{"compound": "ScGe (111) [Cmcm] on a SrAgP (0001) [P63/mmc] substrate", "method": "ML-r²SCAN+rVV10 with HSE06 band edges", "remark": "this method failed a lab check", "Schottky barrier to the conduction band [eV]": 1.00}